Calculated results with some random noise added

According to approximate HSE06, substitutional Si on the Hf sublattice beside a N atom occupying an O site in HfO2 in Pca21 has a binding energy associated with N_O(-1) + Si_Hf(0) → N_O–Si_Hf(-1) of 0.04 eV.

According to approximate HSE06, the nearest-neighbour configuration of N substituting for O and the F_O substitutional defect in cubic Sc2O3 in Ia-3 (remark: the host may rearrange around F_O–N_O(+5)) has a +5/+3 thermodynamic level (from VBM) of 1.28 eV.

At the approximate HSE06 level, a Si vacancy in hafnon, HfSiO4 (remark: v_Si(+2) can rearrange into a lower defect; the host may rearrange around v_Si(+2); v_Si(0) can rearrange into a lower defect; v_Si can rearrange into a lower defect) shows a transition level for +2/0 relative to the VBM of 0.87 eV.

At the approximate HSE06 level, a complex of C substituting for O and Mg at a Hf site in Hf0.5Zr0.5O2 in hafnia's polar orthorhombic form, with Hf and Zr in alternate (001) planes shows a binding energy (positive if they attract) (C_O(-2) + Mg_Hf(-2) → C_O–Mg_Hf(-4)) of -1.2 eV.

According to approximate HSE06, the Na_Zn-Si_Zn complex in wurtzite ZnO (remark: a level of Na_Zn may be missing) has a binding energy (positive if they attract) (between neutral defects) of 3.01 eV.

At the approximate HSE06 level, a nearest-neighbor pair of a vacant Se site and Li replacing a Zn atom in cubic ZnSe shows a binding energy at E_F = the valence band's top of 1.19 eV.

According to approximate r2SCAN, mobile interstitial Ge with charge +2 in SiC in P63mc (4H) has a rate-limiting migration barrier (within the (0 0 1) plane) of 1.67 eV.

At the approximate HSE06 level, the nearest-neighbour configuration of one S atom in place of a host N atom and one N atom in an interstitial position in wurtzite AlN shows a binding energy (positive if they attract) (Fermi level at mid-gap) of 0.91 eV.